Estimated by a model fitted to DFT

Compound & Space group & Case & Theory & Result \\
\hline
InGaZnO4 & P2/m & Br on O's site next to interstitial Zn, an ordered alloy & ML-estimated DFT-HSE06 & binding energy (positive if they attract) (Br_O(+1) + Zn_i(+2) → Br_O–Zn_i(+3)) -0.58 eV \\
3C-SiC & - & boron-for-silicon substitution next to a fluorine-for-silicon substitution & ML-predicted DFT-HSE06 & binding energy (positive if they attract) (B_Si(-1) + F_Si(+2) → B_Si–F_Si(+1)) 1.56 eV \\
baddeleyite-type HfO$_{2}$ & - & magnesium-for-hafnium substitution next to iron at an interstitial site & estimated DFT-HSE06 & binding energy (positive if they attract) (Mg_Hf(-2) + Fe_i(+2) → Mg_Hf–Fe_i(0)) 1.94 eV \\
θ-Al$_{2}$O$_{3}$ & C2/m & carbon-for-oxygen substitution next to beryllium at an interstitial site & surrogate DFT-HSE06 & binding energy (positive if they attract) (C_O(+3) + Be_i(+2) → C_O–Be_i(+5)) -2.17 eV \\
wurtzite GaN & P6$_{3}$mc & arsenic-for-nitrogen substitution next to oxygen at an interstitial site & ML-DFT-HSE06 & binding energy (positive if they attract) (As_N(+1) + O_i(+1) → As_N–O_i(+2)) 1.07 eV \\
BN & F-43m & barium-for-boron substitution next to a beryllium-for-boron substitution & surrogate DFT-HSE06 & binding energy (positive if they attract) (Ba_B(+1) + Be_B(-1) + h⁺ → Ba_B–Be_B(+1)) 1.67 eV \\
2H-AlN & - & indium-for-aluminum substitution next to a sulfur-for-nitrogen substitution & ML-estimated DFT-HSE06 & binding energy (positive if they attract) (In_Al(0) + S_N(0) + e⁻ → In_Al–S_N(-1)) 0.3 eV \\